Values estimated by a neural network for materials that may not exist (not simulated directly)

Compound  Space group  Theory  Mean phonon frequency [cm-1]
BiSr₃P  Pmmn, orthorhombic  ML-r²SCAN+rVV10  116
ThMgAsN  P3m1  ML-DFT (r2SCAN)  236
MoBaSiO₅  C2/c, monoclinic  ML-r²SCAN+U  399
Fe2GeS4  P-6m2  ML-r²SCAN+rVV10  216
AgPSe₃  C2/m, monoclinic  ML-r²SCAN+rVV10  162
Ac9La3Sc15Ga5O48  Ia-3d  ML-DFT (r2SCAN)  327
CrCo7Si2Pd7  Pccn  ML-DFT (r2SCAN)  183
RuSr₄O₆  R-3c, rhombohedral  ML-DFT (r2SCAN)  274